Estimates, from a fitted model

For each compound: ML-estimated static relative permittivity; ML-estimated rigidity modulus [GPa]
Sm<sub>3</sub>ScSn<sub>3</sub>S<sub>12</sub> = 21.4 33.5
ZnNd2ZrS6 = 26.0 35.7
RbEu<sub>2</sub>SeNO<sub>7</sub> = 9.4 25.0
CaDy<sub>2</sub>PdO<sub>6</sub> = 16.4 72
FeSe<sub>3</sub> = 16.4 36.2
CaFe<sub>2</sub>Se<sub>2</sub>O = 13.5 25.4
KPCO = 6.1 8.1
Zn<sub>0.97</sub>Fe<sub>0.03</sub>S = 8.7 32.0
K3DyN6O18 = 4.96 9.2
Lu<sub>2</sub>GeO<sub>5</sub> = 10.6 57
Sr5Zr2B6O18 = 11.3 47.4
Sr<sub>5</sub>Nb<sub>3</sub>TaO<sub>15</sub> = 39.7 65
Ca<sub>4</sub>BiB<sub>3</sub>O<sub>10</sub> = 14.7 37.8
Y<sub>3</sub>Co<sub>5</sub>O<sub>12</sub> = 12.0 90
Sm<sub>2</sub>MnO<sub>4</sub> = 17.3 60
Ba<sub>2</sub>DyNbCe<sub>0.018</sub>O<sub>5.98</sub>S<sub>0.06</sub> = 41.5 80